Estimates for ideal, clean interfaces

- I41/amd TiO2(101) on R-3m Sb2Te2Se(0001): surrogate r²SCAN+rVV10 work of separation 0.26 J/m²